Estimated by a model fitted to DFT

ML-r2SCAN+rVV10 gives TaIr3(110)/GaAs(110) (remark: this method failed a lab check: work of separation) an interface separation energy of 3.32 J/m². ML-r2SCAN+rVV10 gives TiAl(101)/LaGa2(0001) an interface separation energy of 2.78 J/m². ML-r2SCAN+rVV10 predicts that CoSi2(111)/CuAlSe2(101) (remark: this method failed a lab check: work of separation) has an interface separation energy of 1.25 J/m². ML-r2SCAN+rVV10 gives CaAg(001)/Mo2N(001) an interface separation energy of 1.97 J/m². ML-r2SCAN+rVV10 predicts that BeTe(100)/ZnGa2O4(110) has an interface separation energy of 1.78 J/m². ML-r2SCAN+rVV10 gives I4/mmm Ba4Sb2O(001) on Fm-3m BaF2(111) an interface separation energy of 0.33 J/m². ML-r2SCAN+rVV10 predicts that Zr(0001) on TaSi2(0001) (C40 structure) (remark: this method has passed no lab check, and failed one on pairs that react) has a work of interfacial separation per unit area of 4.39 J/m². ML-r2SCAN+rVV10 gives CsO(011)/CaF2(110) an interface separation energy of 0.29 J/m². ML-r2SCAN+rVV10 predicts that Pnma Cr3C(011) on I41/amd Sn(110) has an interface separation energy of 2.92 J/m². ML-r2SCAN+rVV10 gives GeF2(011)/InAs(110) an interface separation energy of 0.28 J/m². ML-r2SCAN+rVV10 predicts that PtCoO2(01-12)/Pt2Ge3(100) has an interface separation energy of 2.21 J/m². ML-r2SCAN+rVV10 gives PtCoO2(0001)/TaP(103) an interface separation energy of 5.04 J/m². ML-r2SCAN+rVV10 predicts that TiAl3(101)/RaF2(111) (remark: this method failed a lab check: work of separation) has an interface separation energy of 0.9 J/m². ML-r2SCAN+rVV10 gives Nb2Se3(10-1)/InSe(0001) (P63/mmc) (remark: this method failed a lab check: work of separation) an interface separation energy of 0.26 J/m². ML-r2SCAN+rVV10 gives TbZn(100)/Ba3GeO(010) (remark: this method failed a lab check: work of separation) an interface separation energy of 1.38 J/m². ML-r2SCAN+rVV10 gives Co2FeAl(110)/BaZnO2(01-12) (remark: this method failed a lab check: work of separation) an interface separation energy of 1.56 J/m². ML-r2SCAN+rVV10 gives Hf3AlN(010)/ScVO4(101) (remark: this method failed a lab check: work of separation) an interface separation energy of 3.18 J/m². ML-r2SCAN+rVV10 predicts that a Cu3Au(111)/HfN(001) stack (remark: this method has passed no lab check, and failed one on pairs that react) has a work of interfacial separation per unit area of 2.71 J/m². ML-r2SCAN+rVV10 predicts that Sn(110)/HfS2(0001) (remark: this method failed a lab check: work of separation) has an interface separation energy of 0.39 J/m². ML-r2SCAN+rVV10 gives Nb3Sn(111)/Ti5Si3(0001) an interface separation energy of 4.18 J/m². ML-r2SCAN+rVV10 gives MoSe2(0001)/BiTaO4(010) an interface separation energy of 0.27 J/m². ML-r2SCAN+rVV10 predicts that TiSi(001)/FeAl6(100) has an interface separation energy of 2.43 J/m². ML-r2SCAN+rVV10 predicts that V3Sb(111)/LaPb3(100) has an interface separation energy of 2.19 J/m². ML-r2SCAN+rVV10 predicts that a Sc(0001)/C54-type TiSi2(010) stack (remark: this method has passed no lab check, and failed one on pairs that react) has a work of interfacial separation per unit area of 3.36 J/m². ML-r2SCAN+rVV10 gives Cmcm YGe(001) on P-62m TaN(10-10) an interface separation energy of 3.77 J/m². ML-r2SCAN+rVV10 predicts that hexagonal Co(10-10)/SrGd2O4(100) (remark: this method failed a lab check: work of separation) has an interface separation energy of 1.18 J/m². ML-r2SCAN+rVV10 predicts that MoP2(010)/ZrS(001) has an interface separation energy of 1 J/m². ML-r2SCAN+rVV10 predicts that NaCl(110)/Y2Si2O7(110) has an interface separation energy of 0.61 J/m². ML-r2SCAN+rVV10 gives P42/mnm TiO2(100) on P42/mnm FeGa3(101) an interface separation energy of 1.17 J/m². ML-r2SCAN+rVV10 predicts that LaBi(100)/Hf2Si(001) has an interface separation energy of 2.2 J/m². ML-r2SCAN+rVV10 gives a Cd(0001)/InTaO4(−111) stack (remark: this method failed a lab check: a work of adhesion's change between two substrates) a work of interfacial separation per unit area of 0.59 J/m². ML-r2SCAN+rVV10 predicts that a RuAl(110)/Ca-terminated CaZrO3(010) stack (remark: this method failed a lab check: a work of adhesion's change between two substrates) has a work of interfacial separation per unit area of 1.17 J/m².